These calculated values have been blurred a little, so none is exact

Q: What does approximate HSE06 give for Ge on Al's site next to a vacancy of O in α-Al2O3 (R-3c) (remark: Ge_Al–v_O can rearrange into a lower defect)?
A: The binding energy (positive if they attract) (Ge_Al(-2) + v_O(0) → Ge_Al–v_O(-2)) is 2.51 eV.